Estimates, from a fitted model

For each compound: ML-estimated bulk modulus B [GPa]; ML-estimated volume per atom [Å³ per atom]; ML-estimated Debye temperature [K]; ML-estimated Vickers hardness H_V [GPa]
cubic Sm1.93Bi0.07Ir2O7 (Fd-3m) 200 12.42 390 12
K4O6Rb2Se 31 20.0 240 1.3
SrZnC2O6 90 11.41 440 3.9
Ni2Pm6GeO13 150 13.24 420 9
Co4YBa2O8 100 13.95 350 6.4
Si3Fe0.6Ru1.4 200 13.09 580 11
Sn0.1Ge0.9O 44 15.88 330 3.8
Eu2Se 34 33.1 180 1.2
Be0.99Al0.01 110 8.24 1400 4.5
BaSrIrO4 140 14.68 350 6.9
Sb0.99Te0.01 40 30.4 200 0.70
La4Al2O9 110 15.75 420 6.7
Ir4Pd 310 14.17 380 1.7
NiFe4Sb12 90 21.3 300 4.9
AsNO 39 14.89 340 5.2
triclinic InTi (P-1) 100 19.13 340 2.7
Zr1.8Ni2Sn1.2 150 17.04 360 9
NiWS4 54 17.47 270 4.6
TiK2O3 53 16.61 370 3.2
PtMnO3 190 11.20 390 8
PtOsMn 240 14.25 350 4.6
NdCa0.03Co0.97O2.985 170 10.76 470 12
Cs2B4S7 15 24.7 200 2.3
OSTi 90 14.86 440 4.1
ZrFe2O4 150 11.64 440 6.9
Bi2CoMnO6 110 12.14 310 6.0
ZrMoC2 270 11.47 700 20
DyYSb 68 27.7 250 2.8
MnCr2C 200 9.97 600 11
Ti2NaS 80 17.71 410 3.1